Machine-learning estimates for real and hypothetical materials:

Calculations on Sr$_2$RhIr$_3$Sn$_4$ in R3m, rhombohedral with ML-r2SCAN yield an interband ε$_2$ at 1 eV of 38.3. With ML-r2SCAN+rVV10 with HSE06 band edges, we obtain for Pbcn FeAl3Si2(001) on Fm-3m CaO(100) (remark: this method failed a lab check) a hole injection barrier of 4.18 eV.